Machine-learning estimates, not calculations

| compound | space group | system | functional | remark | result |
|---|---|---|---|---|---|
| wurtzite GaN | - | Ca-on-Ga substitution immediately neighbouring Zr at a site normally held by Ga | ML-estimated HSE06 | - | charge-neutral pair binding energy 3.27 eV |
| fluorite CaF2 | - | nearest-neighbor pair of phosphorus in place of one fluorine atom and silver substituting for calcium | estimated HSE06 | shallow levels aren't counted | thermodynamic 0/-1 level above the valence band 4.5 eV |
| bixbyite In2O3 | Ia-3 | Fe_In substitution beside Be at an In site | ML-predicted HSE06 | - | E_B (neutral) 0.31 eV |
| zinc-blende InP | - | Be substituting for In as a nearest neighbour of an extra Cl atom between lattice sites | surrogate HSE06 | shallow levels aren't counted | 0/-1 charge-state transition energy above the VBM 1.3 eV |
| monoclinic Ga2O3 | - | nearest-neighbor pair of interstitial cobalt and magnesium on the gallium site | estimated HSE06 | - | energy lowering upon pairing, Mg_Ga(-1) + Co_i(+2) → Mg_Ga–Co_i(+1) 1.11 eV |
| diamond | - | Mo atom occupying a C site paired with an extra, interstitial Fe atom | estimated HSE06 | shallow levels aren't counted | +2/+1 level, VBM-referenced 2.01 eV |
| HfSiO4 | I41/amd | Cl at an interstitial site paired with Y at a site normally held by Si at nearest-neighbour distance | estimated HSE06 | - | binding energy (positive if they attract) (Fermi level at the conduction band's bottom) 0.03 eV |
| polar orthorhombic HfO2 | - | nitrogen at an oxygen site paired with interstitial copper | ML-predicted HSE06 | - | E_B (neutral) 3.98 eV |